A fitted model's guesses for materials that may not exist (not calculations).

We ran ML-r²SCAN+rVV10 and r²SCAN on UBa₂KP₇Br₇ in P2/m, monoclinic and found that its polaron mass for holes is 7.9 mₑ.